ML-r2SCAN meta-GGA predicts that Zr₆In₂OBr (I4/mmm, no. 139) has a lowest plasmon excitation energy of 15.0 eV.
ML-r2SCAN meta-GGA predicts that Hf₂₄TiPd₁₄N₈ (F4̄3m, no. 216) has a lowest plasmon excitation energy of 14.6 eV.
ML-r2SCAN meta-GGA predicts that La₂CoAgN (P4/mmm, no. 123) has a lowest plasmon excitation energy of 11.3 eV.
ML-r2SCAN meta-GGA predicts that Sc₆ZnSb₂ (P1̄, no. 2) has a lowest plasmon excitation energy of 14.7 eV.
ML-r2SCAN meta-GGA predicts that Zr₂Sc₈AgPd₂C₅ (Cmcm, no. 63) has a lowest plasmon excitation energy of 12.5 eV.
ML-r2SCAN meta-GGA gives BaMo2Te (F-43m) a lowest plasmon excitation energy of 12.6 eV.
ML-r2SCAN meta-GGA gives Y₂Ru₅GaB₂ (P4/mbm, no. 127) a lowest plasmon excitation energy of 15.9 eV.
ML-r2SCAN+rVV10 predicts that VSr₃ (Cmcm, no. 63) has a lowest plasmon excitation energy of 6.7 eV.
ML-r2SCAN meta-GGA predicts that BaIrGa2 (Cmcm) has a lowest plasmon excitation energy of 11.7 eV.
ML-r2SCAN meta-GGA predicts that Hf4Ti4In3 (P-3m1) has a lowest plasmon excitation energy of 15.1 eV.
ML-r2SCAN meta-GGA predicts that Sc4AsSb2Se (P2/m) has a lowest plasmon excitation energy of 17.0 eV.
ML-r2SCAN meta-GGA predicts that YLa₃Co (Cmmm, no. 65) has a lowest plasmon excitation energy of 10.4 eV.
ML-r2SCAN+rVV10 predicts that Y7Pa4SbSe4 (P4/mbm) has a lowest plasmon excitation energy of 15.3 eV.
ML-r2SCAN meta-GGA predicts that Y₃Cu₂Al₉ (I222, no. 23) has a lowest plasmon excitation energy of 14.5 eV.
ML-r2SCAN meta-GGA gives Ti₂Mo₂AlC₃ (P6₃/mmc, no. 194) a lowest plasmon excitation energy of 19.1 eV.
ML-r2SCAN meta-GGA predicts that Nb3Zn8Ga2Pt10 (R-3m) has a lowest plasmon excitation energy of 15.2 eV.